# Neural-network predictions for materials that may not exist (not first-principles results)

Mn3PbC (space group Pm-3m), neutral manganese vacancy, in the manganese-rich limit
functional: ML-r2SCAN meta-GGA
defect formation energy: 0.96 eV

ZrMoN (space group P4/mmm), neutral nitrogen vacancy, in the nitrogen-rich limit
functional: ML-r2SCAN meta-GGA
defect formation energy: 3.38 eV

FeAsS (space group P21/c), neutral As vacancy, As-rich
functional: ML-r2SCAN meta-GGA
defect formation energy: 2.71 eV

Ba2GeO2S2 (space group P21/m), neutral O vacancy, O-rich
functional: ML-r2SCAN meta-GGA
defect formation energy: 3.61 eV

Li6Hg2O (space group Fm-3m), neutral oxygen vacancy, in the oxygen-rich limit
functional: ML-r2SCAN meta-GGA
defect formation energy: 5.79 eV

Sb2O2S (space group P21/m), neutral antimony vacancy, in the antimony-rich limit
functional: ML-r2SCAN meta-GGA
defect formation energy: 3.10 eV

Hf4InN5 (space group R-3m), neutral nitrogen vacancy, in the nitrogen-rich limit
functional: ML-r2SCAN meta-GGA
defect formation energy: 3.11 eV

Li3SmP2 (space group P-3m1), neutral lithium vacancy, in the lithium-rich limit
functional: ML-r2SCAN meta-GGA
defect formation energy: 1.82 eV

TiFeRuSi (space group F-43m), neutral Ru vacancy, Ru-rich
functional: ML-r2SCAN meta-GGA
defect formation energy: 1.47 eV

Bi2SeS2 (space group R3m), neutral S vacancy, S-rich
functional: ML-r2SCAN meta-GGA
defect formation energy: 1.80 eV

hafnium trisulphide (HfS3) (space group P21/m), neutral sulfur vacancy, in the sulfur-rich limit
functional: ML-r²SCAN+rVV10
defect formation energy: 0.72 eV

Na4SrGe2Se6 (space group C2), neutral selenium vacancy, in the selenium-rich limit
functional: ML-r2SCAN meta-GGA
defect formation energy: 1.91 eV

PtBiSb (space group C2), neutral bismuth vacancy, in the bismuth-rich limit
functional: ML-r²SCAN+rVV10
defect formation energy: 2.30 eV

Mg2Co2BiZn5 (space group P4/mbm), neutral magnesium vacancy, in the magnesium-rich limit
functional: ML-r2SCAN meta-GGA
defect formation energy: 1.12 eV

Sr9Cu5MnO21 (space group Cm), neutral oxygen vacancy, in the oxygen-rich limit
functional: ML-r²SCAN+U
defect formation energy: -0.10 eV

Mg3WO6 (space group R3), neutral magnesium vacancy, in the magnesium-rich limit
functional: ML-r2SCAN meta-GGA
defect formation energy: 8.89 eV